Estimates for ideal, clean interfaces

Q: What does ML-predicted r2SCAN+rVV10 give for I4/mcm TiSb2(110) grown on P-3m1 PtSe2(0001)?
A: The interfacial work of separation is 0.7 J/m^2.

Q: What does ML-predicted r2SCAN+rVV10 give for P4_2/mnm TiO2(100) grown on P4/nmm AcOBr(001)?
A: The interfacial work of separation is 0.35 J/m^2.

Task: estimate the ML-predicted r2SCAN+rVV10 result for the interface between Co(0001) and CeO2(110) (fluorite structure) (remark: this method failed a lab check: a work of adhesion's change between two substrates).
Answer: interfacial work of separation 1.61 J/m^2

Task: estimate the ML-predicted r2SCAN+rVV10 result for I4_1/amd Sn(100) grown on P6_3/mcm Zr5Ge3(10-10).
Answer: interfacial work of separation 2.54 J/m^2